Within ML-r²SCAN, the K4Mo2O6S2·3H2O (110) surface in C2/c (from the bulk band edges) is found to have an ionization potential of 6.14 eV.
V_Ba migration in Ba3SrTa2O9 in P6_3/mmc (ion charge: 2, path: the easiest) was studied in ML-HSE06 on a learned potential's paths, where its migration barrier equals 1.92 eV.
Within ML-r²SCAN, MnNi2Si in P4/mmm is found to have a shear modulus of 87 GPa.
Within ML-r²SCAN, the largely disordered RhSr/amorphous HfO2 interface, interfacial oxygen 7 nm⁻² (remark: a learned potential made the glass; this method failed a lab check) is found to have an effective work function of 3.77 eV.
A dilute Ge solute in Co in Fm-3m was studied in ML-r²SCAN, where its heat of solution from its element equals -0.37 eV.
Within ML-r²SCAN+D3, Ge45S43Te12 glass (remark: a learned potential made the glass) is found to have a predicted gap without tail states of 1.54 eV.
Within ML-r²SCAN with HSE06's shift, amorphous Ge10Sb5Se74Te11 (remark: a learned potential made the glass; this method failed a lab check) is found to have a predicted Tauc gap of 1.26 eV.
Within ML-r²SCAN, Ti4HfN2 in Cm is found to have a formation energy of -1.24 eV/atom.
Within ML-r²SCAN, UCo2Ga in P6_3/mmc is found to have a plasma frequency of 2.85 eV.
Within an ML model of a dielectric-dependent hybrid+SOC, a SrZr0.25Sn0.75O3/PbZr0.75Hf0.25O3 heterostructure, pseudomorphic on PbSnO3(001) (remark: this method failed a lab check) is found to have a hole barrier from the first layer into the second of -1.40 eV.
a GaAsP (P content 68.75%)/AlAsP (P content 50%) heterostructure, pseudomorphic on GaP(001) was studied in ML-HSE06+SOC (remark: this method failed a lab check), where its electron barrier from the first layer into the second equals -0.57 eV.
the Pt3Pb/Si(111) interface was studied in ML-r²SCAN with HSE06 band edges (remark: this method failed a lab check), where its electron barrier equals 0.66 eV.
Within ML-r²SCAN+rVV10, the cubic AgBr(100)/cubic ZrC(100) interface (remark: this method failed a lab check) is found to have a work of separation of 1.07 J/m².
Y2TiPdO7 in Imma was studied in ML-r²SCAN, where its shear modulus equals 104 GPa.
the Ba2SiBi2SO9 (0001) surface in P3 was studied in ML-r²SCAN, where its ionization potential equals 4.27 eV.
Within ML-r²SCAN, the PrNi5 (11-21) surface in P6/mmm is found to have a work function of 3.88 eV.
Within ML-r²SCAN, Sc3Ir2Ge3 in Cmcm is found to have a shear modulus of 63 GPa.
Within ML-r²SCAN with HSE06 band edges, a N vacancy (VN) in C5H12AlN in P2_1/c (remark: further charges may be stable) is found to have a transition level above valence band (+1/0) of 1.41 eV.
Within ML-r²SCANh, YAcO4 in I4_1md (remark: without LO-TO splitting) is found to have a highest zone-center phonon of 818 cm-1.
Within an ML model of a dielectric-dependent hybrid+SOC, a β-(Al0.75Ga0.25)2O3/β-Al0.5In0.5GaO3 heterostructure, pseudomorphic on β-Al2O3(010) (remark: this method failed a lab check) is found to have an electron barrier from the first layer into the second of -1.82 eV.
Within ML-r²SCAN, rubidium germanide in P-43n is found to have an electron effective mass of 0.83 m_e.
Within ML-r²SCAN with HSE06's shift, B0.68Al0.32O1.02N0.32 glass (remark: a learned potential made the glass; this method failed a lab check) is found to have a predicted Tauc gap of 5.55 eV.
2L-SrCr2O4 was studied in ML-r²SCAN+rVV10 (remark: this method failed a lab check), where its work of separation equals 0.425 J/m².
Se43Te35Sb22 glass was studied in ML-r²SCAN with HSE06's shift (remark: a learned potential made the glass; this method failed a lab check), where its predicted Tauc gap equals 0.80 eV.